Crystal & Space group & System & Method & Remark & Result \\
\hline
Nb$_{4}$Pd$_{7}$As$_{8}$Se$_{8}$S$_{16}$ & R3m, rhombohedral & - & ML-r²SCAN & - & estimated VBM–CBM gap 0.37 eV \\
LaPt$_{5}$/InP(001) metal-semiconductor junction & - & - & ML-r²SCAN & - & interfacial energy 0.10 J m-2 \\
Cs$_{2}$PtIr$_{2}$Te$_{6}$ & P$\bar{3}$1m, trigonal & (0001) slab & ML-r²SCAN & - & IP 1.93 eV \\
a-Zr$_{22.3}$Ta$_{6.9}$Al$_{3.6}$O$_{67.2}$ & - & - & ML-r2SCAN+rVV10 & a learned potential made the glass & Young's modulus 131 GPa \\
orthorhombic GdScO$_{3}$(001) deposited on cubic CdTe(110), fit 2 & - & - & ML-r2SCAN+rVV10 with HSE06 band edges & 4f levels left out & valence-band edge of GdScO$_{3}$ above that of CdTe -1.79 eV \\
Cr3ReSb8 & C2/m & (22-1) surface & ML-RPBE & - & RPBE-calculated oxygen adsorption energy ΔE_O* 0.09 eV \\
As$_{2}$O$_{3}$ & P2$_{1}$/c, monoclinic & temperature: 300 & ML-r2SCAN+rVV10 & - & mean κ$_{lat}$ at 300 K with no phonon–isotope scattering (r2SCAN phonon BTE) 2.04 W/m-K \\
P3121 Te(10-10) on P63/mmc WSe2(0001), fit 2 & - & - & ML-r2SCAN+rVV10 with HSE06 band edges & - & valence-band edge of Te above that of WSe$_{2}$ 0.44 eV \\
amorphous Al0.5Ga0.5O0.91N0.39 on 4H-SiC & - & - & ML-r2SCAN with hybrid band edges & a learned potential made the glass; this method failed a lab check & conduction-edge offset (Al$_{0.5}$Ga$_{0.5}$O$_{0.91}$N$_{0.39}$ relative to 4H-SiC) -0.44 eV \\
monolayer PdS2 on ZrTe2 & - & - & ML-r2SCAN+rVV10 & - & ideal work of separation (unrelaxed) 0.26 J m-2 \\
Cs$_{2}$ReCl$_{6}$ & Fm$\bar{3}$m, cubic & at 300 kelvin & ML-r2SCAN+rVV10 & - & isotopically pure lattice thermal conductivity 0.87 W/m-K \\
HgPt2S3 & P-3m1 & - & ML-r2SCAN+rVV10 & - & compression modulus 71 GPa \\
Hf3ZrN & Pm & (010) surface & ML-LDA & - & surface formation energy 2.22 J m-2 \\
Ru$_{3}$Ti/a-HfSiO$_{4}$ stack & - & - & ML-r²SCAN & a learned potential made the glass & work of separation W$_{sep}$ without relaxation 1.69 J m-2 \\
Dy$_{2}$O$_{2}$S & P$\bar{3}$m1, trigonal & - & ML-r2SCANh & - & formation energy -3.59 eV atom⁻¹ \\
AuGa/InAlAs$_{2}$(001) metal-semiconductor junction & - & - & ML-r²SCAN & - & interfacial energy 0.59 J m-2 \\
Ga$_{2}$GePo & I$\bar{4}$2d, tetragonal & (1 1 0) slab & ML-r2SCAN+rVV10 & - & surface formation energy 0.67 J m-2 \\
amorphous Si43Bi31Y15Pd11 oxide & - & - & ML-r2SCAN+rVV10 & a learned potential made the glass & density 5.37 g cm⁻³ \\
HgMnTeO$_{6}$ & P$\bar{3}$1c, trigonal & - & ML-r2SCAN+U & - & formation energy -1.25 eV atom⁻¹ \\
Y$_{8}$H$_{6}$Cl$_{2}$Cu$_{2}$N$_{4}$ & P2$_{1}$/c, monoclinic & - & ML-r2SCAN+rVV10 & - & estimated VBM–CBM gap 0.00 eV \\
HfTi$_{44}$Zn$_{7}$Si$_{2}$C$_{7}$ & P$\bar{3}$, trigonal & - & ML-r²SCAN & - & estimated VBM–CBM gap 0.00 eV \\
LiCaP & P6$_{3}$/mmc, hexagonal & (10$\bar{1}$1) slab, from the bulk band edges & ML-r²SCAN & - & IP 2.66 eV \\
HNaO$_{4}$SiZn & P2$_{1}$2$_{1}$2$_{1}$ & - & ML-HSE06 & - & formation energy -2.05 eV atom⁻¹ \\
SrCaHf$_{2}$O$_{6}$ & Cmcm, orthorhombic & - & ML-HSE06 & - & optical permittivity ε$_{opt}$ 3.85 \\
trigonal Sm$_{2}$O$_{2}$S(0001) deposited on TiO$_{2}$(110) (P4$_{2}$/mnm), fit 2 & - & - & ML-r2SCAN+rVV10 with HSE06 band edges & 4f levels left out & valence-band edge of Sm$_{2}$O$_{2}$S above that of TiO$_{2}$ 1.38 eV \\
C$_{8}$H$_{12}$BrN$_{3}$O$_{3}$S & P2$_{1}$, monoclinic & - & ML-HSE06 & - & estimated VBM–CBM gap 4.27 eV \\
Pb3Sc4O9 & R3 & (3-1-21) surface & ML-r²SCAN & - & surface formation energy 0.93 J m-2 \\
BaMg$_{2}$Ru$_{2}$O$_{7}$ & I4/mmm, tetragonal & v$_{O}^{0}$ center, O-rich limit & ML-r²SCAN & - & ΔE$_{f}$ 3.57 eV \\
SrSiTeO$_{6}$ & P312, trigonal & (0001) slab & ML-r²SCAN & - & IP 4.21 eV \\
Al$_{0.6875}$Ga$_{0.3125}$As/Al$_{0.1875}$Ga$_{0.8125}$P$_{0.5625}$Sb$_{0.4375}$ heterostructure on a (001) GaAs substrate & - & - & ML-HSE06 + spin-orbit coupling & this method failed a lab check & conduction-band edge of Al$_{0.1875}$Ga$_{0.8125}$P$_{0.5625}$Sb$_{0.4375}$ above that of Al$_{0.6875}$Ga$_{0.3125}$As 0.06 eV \\
TmVO$_{4}$ & I4$_{1}$22, tetragonal & - & ML-r2SCAN+U & - & compression modulus 150 GPa \\
a-Ta$_{13.1}$Nb$_{12}$Si$_{4.1}$O$_{70.8}$ & - & - & ML-r²SCAN & a learned potential made the glass & static dielectric constant 17.0 \\